Surrogate-model predictions

Formula; Theory; Remark; Result
erbium antimonide (100) (Fm-3m)/molybdenum ditelluride (0001) (P6_3/mmc); estimated r²SCAN+rVV10; this method failed a lab check: work of separation; work of interfacial separation 0.5 J/m2
TaN-terminated ε-TaN-type tantalum nitride (11−21) covered by beryllium(0001); estimated r²SCAN+rVV10; this method has passed no lab check, and failed one on pairs that react; work of separation (WoS) 2.9 J/m2
diiridium phosphide (110) (Fm-3m)/YGe(001) (Cmcm); estimated r²SCAN+rVV10; -; work of interfacial separation 2.7 J/m2
ruthenium dioxide (101) (P4_2/mnm)/Cr3C(001) (Pnma); estimated r²SCAN+rVV10; -; work of interfacial separation 5.2 J/m2
V3B4(001) (Immm)/cadmium sulfide (10-10) (P6_3mc); estimated r²SCAN+rVV10; this method failed a lab check: work of separation; work of interfacial separation 1.9 J/m2
titanium monoselenide (10-10) (P6_3/mmc)/strontium telluride (100) (Fm-3m); estimated r²SCAN+rVV10; this method failed a lab check: work of separation; work of interfacial separation 0.3 J/m2
Im-3m V(100) on Fd-3m PrMg2(110); estimated r²SCAN+rVV10; -; work of interfacial separation 2.8 J/m2
Pnma TiB(101) on Im-3m Nb(110); estimated r²SCAN+rVV10; -; work of interfacial separation 5.3 J/m2